Surrogate-model predictions

Crystal; Symmetry; Case; Functional; Association energy for O_C^0 + Mn_i^+ -> (O_C-Mn_i)^+ (positive = bound) [eV]
C; Fd-3m; O–Mn complex (O_C–Mn_i); ML-HSE06; 4.29